Predictions of a model fitted to DFT.

Al2In2Se3S3 in Cmcm, (110) surface; ML-r2SCAN meta-GGA; surface energy γ: 0.28 J/m2
NaCdGaSe3 in Cm, (010) surface; ML-r2SCAN meta-GGA; surface energy γ: 0.32 J/m2
rutile CoF2(201); ML-r2SCAN meta-GGA; surface energy γ: 0.71 J/m2
BaPdGe(11-1) in Cm, no. 8; ML-DFT (PBEsol); surface energy γ: 0.74 J/m2